Estimates for ideal, clean interfaces

ML-predicted r2SCAN+rVV10 predicts that P-3m1 PdTe2(0001) on Pnma PdSi(011) has a work of interfacial separation of 1.3 J/m2.
ML-predicted r2SCAN+rVV10 predicts that diniobium carbide (100) on top of niobium diantimonide (10-1) has a work of interfacial separation of 2.3 J/m2.